Surrogate-model predictions for materials that may not exist (not first-principles results)

| Compound | Theory | Remark | Formation energy E_f [eV/atom] |
|---|---|---|---|
| Co0.27Nb0.09P0.64 glass | ML-r²SCAN | a learned potential made the glass | -0.34 |
| Sr0.49Ba0.3Hf0.21O1.21 glass | ML-r²SCAN+rVV10 | a learned potential made the glass | -3.18 |
| non-crystalline Mo0.64Mg0.32Ta0.04 | ML-r²SCAN | a learned potential made the glass | 0.35 |
| W0.63Hf0.22Sn0.15O2.63 glass | ML-r²SCAN+rVV10 | a learned potential made the glass | -2.45 |
| Si0.62La0.2Y0.12Al0.06O1.81 glass | ML-r²SCAN+rVV10 | a learned potential made the glass | -3.27 |
| Ta0.64Si0.27O0.09 glass (mass density 3.318 g cm⁻³) | ML-r²SCAN+rVV10 | a learned potential made the glass | -0.03 |
| non-crystalline Fe0.78Y0.13B0.09 | ML-r²SCAN | a learned potential made the glass | 0.09 |
| Ga0.42Zn0.23Si0.2W0.15O1.71 glass | ML-r²SCAN+rVV10 | a learned potential made the glass | -2.17 |